Surrogate-model predictions (not calculations).

- (20-1) Al14GaCu7Si8Te45 surface (#4): ML-r2SCAN+rVV10 ionization potential (IP) 5.06 eV
- (031) Y11Ga20VO48 surface (#5): ML-r2SCAN ionization potential (IP) 4.52 eV
- (023) YCuSnS3 surface (#63): ML-r2SCAN ionization potential (IP) 4.89 eV
- (100) Ag3AsO4 surface (#15): ML-r2SCAN ionization potential (IP) 5.81 eV
- LiY6Al3S14 (P3), (0001) surface: ML-r2SCAN ionization potential (IP) 5.80 eV
- (001) Co2Al4S9 surface (#118): ML-r2SCAN+rVV10 ionization potential (IP) 5.85 eV
- (10-14) Li3SrCrN3 surface (#148): ML-r2SCAN+rVV10 ionization potential (IP) 2.16 eV
- (001) CsZrF4 surface (#129): ML-r2SCAN ionization potential (IP) 1.83 eV